Learned estimates of DFT results for real and hypothetical materials

We ran ML-r2SCAN, quasi-harmonic to first order on CI4K4O24Ti3 (P1, #1) and found that its mean linear thermal expansion at 300 K by r2SCAN is 15.0 10⁻⁶/K.
We ran ML-DFT-r2SCAN on Zr7Mo16SiO64 (C2/m) and found that its mean linear thermal expansion at 300 K is 7.1 ppm/K.
When Ba2(SO4)2·H2O (P21/m) is calculated with ML-DFT-r2SCAN, the mean linear thermal expansion at 300 K is 17.2 ppm/K.
When the zirconium germanide Zr3Ge2 (P4/mbm, #127) is calculated with ML-DFT-r2SCAN, the mean linear thermal expansion at 300 K is 8.1 ppm/K.
We ran ML-DFT-r2SCAN on MgAl5InTeO13 (Cc) and found that its mean linear thermal expansion at 300 K is 5.2 ppm/K.
We ran ML-r2SCAN, quasi-harmonic to first order on the tantalum aluminum indium nitride Ta9Al2InN18 (P2_1/m, #11) and found that its mean linear thermal expansion at 300 K by r2SCAN is 5.1 10⁻⁶/K.
We ran ML-r2SCAN+rVV10 on As4Fr6Li3Te2Tl (R3m, #160) and found that its mean linear thermal expansion at 300 K is 26.8 ppm/K.
We ran ML-r2SCAN, quasi-harmonic to first order on Cu2GeSSe2 (Cmc2_1, #36) and found that its mean linear thermal expansion at 300 K by r2SCAN is 11.2 10⁻⁶/K.
We ran ML-r2SCAN, quasi-harmonic to first order on Zr3N4 (C2/m) and found that its mean linear thermal expansion at 300 K by r2SCAN is 7.2 10⁻⁶/K.
When MgZrO3 (R3c) is calculated with ML-r2SCAN, quasi-harmonic to first order, the mean linear thermal expansion at 300 K by r2SCAN is 7.5 10⁻⁶/K.
We ran ML-r2SCAN, quasi-harmonic to first order on TaBO4 (I41/amd) and found that its mean linear thermal expansion at 300 K by r2SCAN is 2.9 10⁻⁶/K.
When GaAs2 (Cmcm) is calculated with ML-DFT-r2SCAN, the mean linear thermal expansion at 300 K is 10.9 ppm/K.